Machine-learning estimates, not calculations

{"compound": "Pm-3m CoGa(110) on Pnma Co2Si(001)", "method": "estimated r²SCAN+rVV10", "ideal work of separation [J m-2]": 3.27}
{"compound": "Pm-3m Ni3Ge(100) on P-43m Cu3VS4(100)", "method": "estimated r²SCAN+rVV10", "remark": "this method failed a lab check: work of separation", "ideal work of separation [J m-2]": 2.35}
{"compound": "cubic TiW(110) [bcc (110)] on a cubic AuZn(110) substrate", "method": "estimated r²SCAN+rVV10", "ideal work of separation [J m-2]": 3.9}
{"compound": "Co(0001) on LaAlO3(11−20) (rhombohedral perovskite structure)", "method": "estimated r²SCAN+rVV10", "remark": "this method failed a lab check: a work of adhesion's change between two substrates", "ideal work of separation [J m-2]": 1.36}
{"compound": "A15 tungsten(111) on a CsCl-type YbPd(110) substrate", "method": "estimated r²SCAN+rVV10", "ideal work of separation [J m-2]": 3.22}
{"compound": "fcc copper(100) on an orthorhombic Rb2PtS2(001) substrate", "method": "estimated r²SCAN+rVV10", "remark": "this method failed a lab check: work of separation", "ideal work of separation [J m-2]": 0.53}
{"compound": "orthorhombic scandium monosilicide (010) on an orthorhombic copper antimony disulfide (001) substrate", "method": "estimated r²SCAN+rVV10", "remark": "this method failed a lab check: work of separation", "ideal work of separation [J m-2]": 1.79}
{"compound": "cubic ScPt(111) on a tetragonal yttrium disilicide (103) substrate", "method": "estimated r²SCAN+rVV10", "ideal work of separation [J m-2]": 2.75}
{"compound": "monoclinic magnesium tungstate (010) on an orthorhombic germanium selenide (100) substrate", "method": "estimated r²SCAN+rVV10", "ideal work of separation [J m-2]": 0.33}
{"compound": "hexagonal zirconium(10-10) on an orthorhombic AlGaN2(110) [wurtzite (10-10)] substrate", "method": "estimated r²SCAN+rVV10", "remark": "this method failed a lab check: work of separation", "ideal work of separation [J m-2]": 3.74}
{"compound": "t-ZrO2(100) on a trigonal SrZn2P2(0001) substrate", "method": "estimated r²SCAN+rVV10", "ideal work of separation [J m-2]": 1.24}
{"compound": "β-Co(110) on a pyrochlore lutetium stannate (110) substrate", "method": "estimated r²SCAN+rVV10", "remark": "this method failed a lab check: work of separation", "ideal work of separation [J m-2]": 1.39}
{"compound": "tetragonal iron platinum (101) on a tetragonal molybdenum disilicide (110) substrate", "method": "estimated r²SCAN+rVV10", "ideal work of separation [J m-2]": 3.92}
{"compound": "cubic LaMg2(100) on an orthorhombic perovskite sodium magnesium fluoride (010) substrate", "method": "estimated r²SCAN+rVV10", "remark": "this method failed a lab check: work of separation", "ideal work of separation [J m-2]": 0.58}
{"compound": "calcium(001) bonded to B-terminated niobium diboride (0001)", "method": "estimated r²SCAN+rVV10", "remark": "this method has passed no lab check, and failed one on pairs that react", "ideal work of separation [J m-2]": 3.08}
{"compound": "B2 PrCd(110) on a cubic pyrochlore calcium pyrotantalate (110) substrate", "method": "estimated r²SCAN+rVV10", "remark": "this method failed a lab check: work of separation", "ideal work of separation [J m-2]": 1.24}
{"compound": "hexagonal tungsten mononitride (10-10) on a cubic zinc selenide (110) substrate", "method": "estimated r²SCAN+rVV10", "remark": "this method failed a lab check: work of separation", "ideal work of separation [J m-2]": 0.44}
{"compound": "hexagonal ruthenium(0001) on a hexagonal yttrium disilicide (10-11) substrate", "method": "estimated r²SCAN+rVV10", "ideal work of separation [J m-2]": 3.7}
{"compound": "NaCl-type indium monotelluride (111) on a C49 zirconium disilicide (001) substrate", "method": "estimated r²SCAN+rVV10", "ideal work of separation [J m-2]": 1.13}
{"compound": "fcc copper(111) on a tetragonal germanium dioxide (100) substrate", "method": "estimated r²SCAN+rVV10", "remark": "this method failed a lab check: work of separation", "ideal work of separation [J m-2]": 0.69}
{"compound": "Pm-3m TiRu(110) on R-3c LaCuO3(01-12)", "method": "estimated r²SCAN+rVV10", "ideal work of separation [J m-2]": 6.56}
{"compound": "bismuth(0001) bonded to potassium bromide (001)", "method": "estimated r²SCAN+rVV10", "remark": "this method failed a lab check: a work of adhesion's change between two substrates", "ideal work of separation [J m-2]": 0.24}
{"compound": "Cu3Au-type VIr3(110) on an orthorhombic Ti6Ge5(010) substrate", "method": "estimated r²SCAN+rVV10", "ideal work of separation [J m-2]": 5.37}
{"compound": "B1 potassium fluoride (100) on a zinc-blende boron nitride (110) substrate", "method": "estimated r²SCAN+rVV10", "ideal work of separation [J m-2]": 0.7}